# ML estimates for known or invented materials (not simulated directly)

When the (221) face of Ir$_2$RuO$_7$ in P4$_2$/mnm is calculated with an ML model of the study of adsorption in HSE06+D4 (starting from r²SCAN's structures), the H adsorption energy (HSE06+D4) is -1.83 eV. When the (20$\bar{1}$) face of AuPdCr$_3$ in Cm is calculated with ML-RPBE, the DFT-RPBE adsorption energy E$_{ads}$ of H is -0.36 eV. When the (101) surface of Pt15MgZn4 in P4/mmm is calculated with ML-RPBE, the DFT-RPBE adsorption energy E$_{ads}$ of C is 2.10 eV. When the (331) face of GaNbTi$_2$ in Fm$\bar{3}$m is calculated with ML-DFT-r2SCAN, the CO adsorption energy (r2SCAN) is -3.14 eV. We ran ML-RPBE on the (10-10) surface of Ba5Cu5N14 in P-3m1 and found that its DFT-RPBE adsorption energy E$_{ads}$ of O is 0.51 eV. We ran an ML model of the study of adsorption in HSE06 (starting from r²SCAN's structures) on the (01$\bar{1}$8) face of NpU$_3$Na$_4$N$_8$ in R$\bar{3}$m and found that its HSE06-calculated hydrogen adsorption energy ΔE_H is -0.59 eV. We ran ML-RPBE on the (100) face of CuPtSi in F$\bar{4}$3m and found that its DFT-RPBE adsorption energy E$_{ads}$ of H is -0.18 eV. When the (10$\bar{1}$3) face of Bi$_2$Mn$_2$Ca in P$\bar{3}$m1 is calculated with ML-RPBE, the DFT-RPBE adsorption energy E$_{ads}$ of H is 0.52 eV. When the (01$\bar{1}$2) face of HfZnO$_3$ in R$\bar{3}$c is calculated with an ML model of the study of adsorption in HSE06+D4 (starting from r²SCAN's structures), the F adsorption energy (HSE06+D4) is 0.91 eV. When the (010) face of ReSc$_7$Ba$_2$Sb$_4$ in Cmmm is calculated with ML-RPBE, the DFT-RPBE adsorption energy E$_{ads}$ of Cl is -2.37 eV. We ran ML-RPBE on the (110) face of RhTiSb in F$\bar{4}$3m and found that its DFT-RPBE adsorption energy E$_{ads}$ of H is -0.43 eV. We ran an ML model of the study of adsorption in HSE06 (starting from r²SCAN's structures) on the (001) surface of CaFeBr5 in P21/c and found that its CO adsorption energy (HSE06) is -0.11 eV. We ran an ML model of the study of adsorption in HSE06 (starting from r²SCAN's structures) on the (0001) face of Cu$_2$CSe in P6$_3$/mmc and found that its NH$_3$ adsorption energy (HSE06) is -0.71 eV. We ran ML-RPBE on the (100) face of Sm$_2$AgAs$_2$Pd in P$\bar{1}$ and found that its DFT-RPBE adsorption energy E$_{ads}$ of N is 0.50 eV. We ran ML-DFT-r2SCAN on the (0001) face of Zn$_3$MgCa$_2$As$_4$ in P$\bar{3}$m1 and found that its OH adsorption energy (r2SCAN) is 0.22 eV. We ran ML-DFT-r2SCAN on the (11-20) surface of Ac2TeS2 in P-3m1 and found that its H adsorption energy (r2SCAN) is 0.91 eV.